Estimates for ideal, clean interfaces

compound, method, interface separation energy [J/m2]
Nb6C5(021) on FePt(101), ML-r²SCAN+rVV10, 2.9